Rough figures, taken from calculations and perturbed at random

compound & space group & system & theory & binding energy (positive if they attract) (C_Si(0) + Zn_Si(-1) → C_Si–Zn_Si(-1)) [eV] \\
\hline
diamond cubic Si & Fd-3m & complex of C substituting for Si and a Zn atom occupying a Si site & approximate HSE06 & 0.85 \\